Estimates from a network trained on simulations for materials that may not exist (not simulated directly)

We ran ML-r²SCAN on ScMnY₃ (I422, no. 97) and found that its size of the spin polarisation at Fermi level is 0.1 %. We ran ML-r²SCAN on Pb₈H₁₀N₆O₂ (P2₁/c, no. 14) and found that its r2SCAN gap without the coupling is 1.61 eV. When bcc Li(100) deposited on NbSi₂(0001) (P6₄22) is calculated with ML-r²SCAN+rVV10, the contact potential is -1.10 eV. When Li₂SiTe₃ (Cc, no. 9) is calculated with ML-r²SCAN, the largest clamped film e31f is 0.131 C/m². We ran ML-r²SCAN on MgZnAl2 (P4/mmm) and found that its cohesive energy with spin-orbit coupling is 2.59 eV/atom. When Sc₆ZnP₂ (P6̄2m, no. 189) is calculated with ML-r²SCAN+rVV10, the reflectance (550 nm) is 44.4 %. When La2Au4Zn3Pb (P-4m2) is calculated with ML-r²SCAN, the daylight through a 10 nm film is 30.5 %. We ran ML-r²SCAN+rVV10 on C₁₆H₁₄N₂O₃Se (P1̄, no. 2) and found that its distance to the next conduction band is 0.08 eV.